crystal, symmetry, system, functional, remark, result
Ge₁₅H₁₄Se₂O₄, No. 15, -, ML-r²SCAN+rVV10, -, mh 2.0 mₑ
Hf6HoHg, Pm-3, (201) surface, ML-r²SCAN+rVV10, -, surface energy γ 2.0 J/m^2
non-crystalline Ta₁₆.₆Lu₈Hf₇.₃O₆₈.₁, -, -, ML-r²SCAN+rVV10, a learned potential made the glass, gravimetric density 8.6 g/cc
Ni₂Ir, No. 12, -, ML-r2SCAN, -, enthalpy of formation 0.0 eV atom⁻¹
amorphous Ge48Ga12S32Se8, -, -, an ML model of a learned potential, -, specific mass 4.1 g/cc
NaTl₃S₂, No. 12, (010) face, ML-r²SCAN+rVV10, -, ionization potential 4.2 eV
BaW₂O₆, No. 12, (102) face, ML-r2SCAN, -, ionization potential 4.6 eV
SiOTe, No. 5, (001) face, ML-r²SCAN+rVV10, -, ionization potential 5.3 eV
Sm₄Ga₂Ge₃S₁₅, No. 6, -, ML-r²SCAN+rVV10, -, G 26 GPa
amorphous Si50Sc50 oxynitride with 39% N, -, -, ML-HSE06, a learned potential made the glass, predicted E_gap (incl. tail states) 4.1 eV
YPd₅Sb, No. 123, -, ML-r2SCAN, -, bulk modulus 134 GPa
MgPa₂O₆, No. 60, "(021) face, from the bulk band edges", ML-HSE06, -, ionization potential 7.9 eV
Ba₃PO₂N₂H, No. 15, -, ML-r2SCAN, without LO-TO splitting, highest optical phonon frequency at Γ 2112 cm⁻¹
MgIn₆Si₄Hg₃As₁₄, No. 121, -, ML-r2SCAN, -, predicted energy band gap 0.3 eV
non-crystalline GeAsS (atomic ratio Ge:As:S = 30:18:52), -, -, ML-r2SCAN, a learned potential made the glass, εs 10
Zr₂Zn₅CrIrPt₃, No. 123, -, ML-r2SCAN, -, enthalpy of formation -0.6 eV atom⁻¹
Rb₂CoBr₄, No. 139, -, ML-HSE06, -, ion-clamped dielectric constant 3.0
"Sc₅Si₃/Si(111) metal-semiconductor junction, with Pt segregated at the interface", -, -, ML-r²SCAN with HSE06 band edges, this method failed a lab check, electron Schottky barrier 0.2 eV
amorphous Ta45Si37Al18, -, -, ML-r2SCAN, a learned potential made the glass; the modulus is about 15% above a fully relaxed glass's, E 187 GPa
Zn₄SSe₃, No. 160, -, ML-r²SCAN+rVV10, -, "isotopically pure average lattice thermal conductivity at 300 K (r2SCAN, BTE) 17 W/(m·K)"
KTa0.5Nb0.5O3/AgTa0.25Sb0.75O3 on YInO3(001), -, -, an ML model of a dielectric-dependent hybrid with spin–orbit coupling, this method failed a lab check, valence band step from AgTa₀.₂₅Sb₀.₇₅O₃ to KTa₀.₅Nb₀.₅O₃ -0.5 eV
SrZr(BO₃)₂, No. 176, -, ML-r2SCAN, -, G 43 GPa
La₄IrS₃, No. 139, -, ML-r²SCAN+rVV10, -, G 37 GPa
BaCaCuF₆, No. 74, -, ML-r2SCAN, -, mh 12 mₑ